Surrogate-model predictions

At the ML-predicted HSE06 level, Cu_Ga–O_N in wurtzite GaN [P63mc, no. 186] (remark: shallow levels aren't counted) shows a transition level above valence band (0/-1) of 1.2 eV.
At the ML-predicted HSE06 level, Mn_Al–Se_N in wurtzite AlN shows a binding energy (positive if they attract) (Mn_Al(0) + Se_N(+1) → Mn_Al–Se_N(+1)) of 0.65 eV.